Read every value below as a machine-learned estimate of what the stated method would give, not as a calculation or measurement. Some random noise has been added.

Note on a tungsten–lanthanum defect pair (W<sub>i</sub>–La<sub>Ti</sub>) in rutile O<sub>2</sub>Ti (No. 136): binding energy of the complex (neutral pair from neutral constituents, > 0 is attractive) with estimated HSE06 is 3.77 eV.
As for 1L MoS2 containing O substituting for S and an adsorbed Ti atom as nearest neighbours, the defect binding energy (pair and separate parts all uncharged, positive means bound) with estimated HSE06 comes out at 1.6 eV.
In estimated HSE06, the binding energy (> 0 is attractive) for neutral defects associated with a defect pair of an interstitial Cu atom and an interstitial H atom (Cu_i–H_i) in zinc-blende gallium(III) antimonide is 1.2 eV.
For the pair binding energy (neutral defects, positive if bound) of a lithium atom occupying a hafnium lattice site neighboring interstitial lithium in monoclinic ordered Hf0.5Zr0.5O2 (Pc, ordered alloy), estimated HSE06 yields 5.6 eV.
According to estimated HSE06, the binding energy (positive if they attract) (between neutral defects) for the copper interstitial adjacent to the chlorine interstitial in rutile germanium dioxide (P42/mnm) equals 2.2 eV.
The complex binding energy (> 0 is attractive) for neutral pair from neutral constituents for interstitial Cu next to interstitial Hf in MgO (Fm-3m), according to estimated HSE06, is 2.8 eV.
We consider the F_i-Zn_i complex in C-type Sc2O3, for which the estimated HSE06 binding energy (neutral defects, energy cost of separating the pair) is 4.4 eV.
Checked the estimated HSE06 Eb (neutral pair from neutral constituents, energy cost of separating the pair) for C on O's site next to interstitial Mn in rutile SnO2 (P42/mnm) and got about 4.2 eV.
Using estimated HSE06, we find that the complex binding energy for neutral pair from neutral constituents (> 0 is attractive) for the (Pdᵢ + Ptᵢ) complex in rutile SnO₂ is 1.5 eV.
Estimated HSE06 puts the pairing energy (neutral pair from neutral constituents, energy cost of separating the pair) for the Te–Na complex (Te(C)–Na(i)) in zinc-blende CSi at 0.0 eV.
As for Be on W's site next to interstitial Zr in 2H-WS2 (P63/mmc), the binding energy (positive if they attract) (between neutral defects) with estimated HSE06 comes out at about 4.12 eV.
Estimated E_b for neutral pair from neutral constituents (positive if bound) for Nbᵢ-Sr_Al in theta-Al₂O₃ (estimated HSE06): about 5.9 eV.
For the complex formed by a Hf-for-Zn substitution and the Ti interstitial in zinc telluride (F4̄3m), the association energy (neutral defects, isolated defects minus complex) at the estimated HSE06 level of theory is 1.1 eV.
Estimated HSE06 binding energy of the complex (neutral defects, energy released on pairing) for the As-Ga pair (AsO–GaZr) in baddeleyite (zirconium(IV) oxide): 2.1 eV.
The estimated HSE06 result for the binding energy (positive if they attract) (between neutral defects) of the complex formed by O-site H and Li at an interstitial site in theta-alumina is 2.3 eV.
Within the estimated HSE06 approximation, the binding energy (positive if they attract) (between neutral defects) for the B–B complex (B_Y–B_i) in cubic Y2O3 (Ia-3, No. 206) takes the value about 3.52 eV.
According to estimated HSE06, the pairwise binding energy for the first-neighbour pair formed by an extra Cu atom on the monolayer and a single Fe adatom in 1L MoSe2 (remark: all defects neutral) equals about 0.7 eV.
